Estimates, from a fitted model

# ML-estimated ionization potential [electronvolts]; ML-estimated high-frequency dielectric constant; ML-estimated incompressibility [GPa]; ML-estimated hardness [GPa]
Sr₄Sb₂O₉ 5.73 3.41 110 5.4
BaCaSAu 4.20 7.0 45 1.8
Rb₀.₀₃K₀.₉₇S 3.69 2.97 20 0.8
Zn₀.₂Sn₁.₈N₂ 5.30 7.8 110 10
Cs₁₀CuBi₆Cl₃₀ 6.29 3.31 14 0.78
MnH₄SC₃N₃Cl 6.86 3.25 18 1.5
BaBe₂P₂ 3.88 8.8 66 5.3
In₀.₈₄Te₀.₉S₀.₁ 5.21 11.9 32 1.2